Neural-network predictions for materials that may not exist (not simulated directly).

Compound; Theory; Remark; Result
TaNi2 on Si(001); ML-r²SCAN with HSE06 band edges; this method failed a lab check; n-SBH 0.53 eV
amorphous S81Ta19 oxide; ML-r2SCAN; a learned potential made the glass; per-atom formation energy -2.15 eV per atom